Properties predicted by machine learning for known or invented materials:

- Al4Fe2Co2Re (102) in P4/mmm: ML-RPBE energy of oxygen adsorption with the revised Perdew–Burke–Ernzerhof (RPBE) functional -1.06 eV
- Y2MoBr6 in C2/c, neutral vacant molybdenum site, Mo-rich conditions: ML-r2SCAN energy of formation 0.13 eV